Estimates for ideal, clean interfaces

Crystal, Theory, Remark, Work of separation [J/m²]
Pm-3n Nb3Au(110) on Fd-3m ZrW2(110), ML-r²SCAN+rVV10, -, 6
I4/mmm Ca4Sb2O(001) on P-4m2 CdZnTe2(100) [zincblende (110)], ML-r²SCAN+rVV10, -, 0.4
I41/amd GdVO4 (100) covered by R-3m PtCoO2 (01-12), ML-r²SCAN+rVV10, this method failed a lab check: work of separation, 1.3
Fm-3m La (100) covered by Pnma Cr3C (011), ML-r²SCAN+rVV10, -, 3.4
P63/mmc Co (10-10) covered by Pnma NiGe (011), ML-r²SCAN+rVV10, -, 2.9
R-3c AlF3 (10-11) covered by P63/mmc V2AlC (0001), ML-r²SCAN+rVV10, this method failed a lab check: work of separation, 1.5
I4/m Ga2Te5 (101) covered by Fm-3m Ir2P (100), ML-r²SCAN+rVV10, this method failed a lab check: work of separation, 3
P3221 SiO2 (10-10) covered by Pm-3m CuAu3 (111), ML-r²SCAN+rVV10, this method failed a lab check: work of separation, 1.6